Surrogate-model predictions

GaAs, As on the Ga site paired with a Ba atom occupying a Ga lattice site by estimated HSE -> binding energy (As_Ga (q = +2) + Ba_Ga (q = -1) ⇌ (As_Ga–Ba_Ga) (q = +1), isolated defects minus complex) 0.9 eV
θ-Al2O3, C atom occupying an O lattice site paired with H in an interstitial position by estimated HSE -> binding energy (C_O (q = -2) + H_i (q = -1) ⇌ (C_O–H_i) (q = -3), isolated defects minus complex) -0.75 eV
AlN, Mn atom occupying an Al lattice site paired with a Zr atom occupying an Al lattice site by surrogate HSE -> binding energy (neutral pair from neutral constituents, isolated defects minus complex) 3.06 eV
monoclinic InGaZnO4 (P2/m), Ti atom occupying an In lattice site paired with a Ti atom occupying an In lattice site, alloy with ordered site occupancy by ML-predicted HSE -> binding energy (Ti_In (q = +1) + Ti_In (q = +1) ⇌ (Ti_In–Ti_In) (q = +2), isolated defects minus complex) -0.19 eV
GaN, Mo atom occupying a Ga lattice site paired with a P atom occupying a N lattice site by estimated HSE -> binding energy (EF = Ev + Eg/2, isolated defects minus complex) 0.43 eV
baddeleyite-type HfO2, B atom occupying a Hf lattice site paired with a Lu atom occupying a Hf lattice site by ML-estimated HSE -> binding energy (Fermi level at the host's own trapped hole's level, isolated defects minus complex) 1 eV
4H-SiC, Sn atom occupying a C lattice site paired with a Ti atom occupying a Si lattice site by ML-HSE -> binding energy (n-type limit, EF = Ec, isolated defects minus complex) 0.59 eV
zinc blende ZnS (F-43m), Al atom occupying a Zn lattice site paired with a Na atom occupying a Zn lattice site by estimated HSE -> binding energy (neutral pair from neutral constituents, isolated defects minus complex) 3.89 eV
alpha-quartz SiO2, Li atom occupying a Si lattice site paired with F in an interstitial position by ML-estimated HSE -> binding energy (Li_Si (q = -3) + F_i (q = -1) ⇌ (Li_Si–F_i) (q = -4), isolated defects minus complex) -1.56 eV
monoclinic ZrO2, Hf atom occupying a Zr lattice site paired with a Sn atom occupying a Zr lattice site by ML-estimated HSE -> binding energy (n-type limit, EF = Ec, isolated defects minus complex) 0.01 eV
cuprite (Cu2O), Na atom occupying a Cu lattice site paired with a Nb atom occupying a Cu lattice site by ML-estimated HSE -> binding energy (EF = Ev + Eg/2, isolated defects minus complex) 0.26 eV
2H-WS2, Ti atom occupying a W lattice site paired with Be in an interstitial position by ML-HSE -> binding energy (Ti_W (q = -2) + Be_i (q = +2) ⇌ (Ti_W–Be_i) (q = 0), isolated defects minus complex) 2.28 eV
β-Si3N4, Ba atom occupying a Si lattice site paired with an In atom occupying a Si lattice site by estimated HSE -> binding energy (Ba_Si (q = -2) + In_Si (q = -1) ⇌ (Ba_Si–In_Si) (q = -3), isolated defects minus complex) -0.92 eV
zinc blende Si0.5Ge0.5 (F-43m), N atom occupying a Ge lattice site paired with H in an interstitial position, alloy with ordered site occupancy by estimated HSE -> binding energy (N_Ge (q = +1) + H_i (q = -1) ⇌ (N_Ge–H_i) (q = 0), isolated defects minus complex) 2.08 eV
rutile GeO2 (P4_2/mnm), Hf atom occupying a Ge lattice site paired with a Sb atom occupying a Ge lattice site by ML-HSE -> binding energy (Hf_Ge (q = 0) + Sb_Ge (q = +1) ⇌ (Hf_Ge–Sb_Ge) (q = +1), isolated defects minus complex) 0.04 eV
β-Ga2O3 (C2/m), As atom occupying a Ga lattice site paired with Li in an interstitial position by estimated HSE -> binding energy (As_Ga (q = 0) + Li_i (q = +1) ⇌ (As_Ga–Li_i) (q = +1), isolated defects minus complex) 0.19 eV
anatase TiO2 (I4_1/amd), Ga atom occupying an O lattice site paired with a Sc atom occupying a Ti lattice site by ML-predicted HSE -> binding energy (neutral pair from neutral constituents, isolated defects minus complex) 2.29 eV
zircon-type ZrSiO4, Ga atom occupying a Zr lattice site paired with an O self-interstitial by surrogate HSE -> binding energy (p-type limit, EF = Ev, isolated defects minus complex) 1.09 eV
diamond cubic Si (Fd-3m), Te on Si's site next to interstitial Na by ML-HSE -> binding energy (p-type limit, EF = Ev, isolated defects minus complex) -0.74 eV
bixbyite In2O3 (Ia-3), Ge atom occupying an In lattice site paired with a Se atom occupying an O lattice site by estimated HSE -> binding energy (Ge_In (q = +1) + Se_O (q = +4) ⇌ (Ge_In–Se_O) (q = +5), isolated defects minus complex) -0.68 eV
alpha-SnO (P4/nmm), Ge atom occupying a Sn lattice site paired with a Te atom occupying an O lattice site by surrogate HSE -> binding energy (Ge_Sn (q = 0) + Te_O (q = 0) ⇌ (Ge_Sn–Te_O) (q = 0), isolated defects minus complex) 0.2 eV
HfZrO4 (Pc), B on Hf's site next to Mg on Hf's site, an ordered alloy by estimated HSE -> binding energy (B_Hf (q = 0) + Mg_Hf (q = 0) ⇌ (B_Hf–Mg_Hf) (q = 0), isolated defects minus complex) 1.63 eV
hexagonal La2O3 (P-3m1), F on O's site next to interstitial Cu by surrogate HSE -> binding energy (EF = Ev + Eg/2, isolated defects minus complex) -0.03 eV
rhombohedral LaAlO3 (R-3c), C atom occupying an Al lattice site paired with a Se atom occupying an O lattice site by ML-estimated HSE -> binding energy (neutral pair from neutral constituents, isolated defects minus complex) 1.44 eV